Estimated by a model fitted to DFT

- P-31m Ta2N(11-2-1)/P4/mmm FePt(101) interface: ML-r²SCAN+rVV10 work of separation 4.03 J/m²
- Pa-3 PdSb2(111) on Pnma Sr2Si(100): ML-r²SCAN+rVV10 (remark: this method failed a lab check: work of separation) work of separation 1.94 J/m²
- Im-3m Fe(100) on Fd-3m NdPt2(100): ML-r²SCAN+rVV10 work of separation 3.52 J/m²
- film of Sb(0001) on Nb2C(01−11): ML-r²SCAN+rVV10 (remark: this method has passed no lab check, and failed one on pairs that react) work of separation 1.54 J/m²